These calculated values have been blurred a little, so none is exact

crystal; symmetry; system; theory; pairing energy (positive means attraction) for neutral pair from neutral constituents [eV]
2H-molybdenum disulphide; P63/mmc, no. 194; tantalum-for-molybdenum substitution complexed with a fluorine-for-sulfur substitution (TaMo–FS); approximate hybrid DFT (HSE06); 1.44